Estimates, from a fitted model

# ML-estimated coefficient of linear thermal expansion [ppm/°C]; ML-estimated Debye temperature [K]; ML-estimated formation enthalpy [eV/at.]
WSiO4: 5.2 540 -2.48
ZnMgSiO4: 6.0 560 -2.83
W0.04Pt0.96 (Fm-3m, cubic): 8.9 230 0.01
LaCo0.96Mg0.04O3: 11.2 420 -2.60
Sc2Ge2O7: 3.9 560 -2.87
Li2Ni2SeI2O11: 21.8 330 -1.08
KYb(TeO4)2: 10.2 340 -1.95
SmSbO4: 7.3 430 -2.66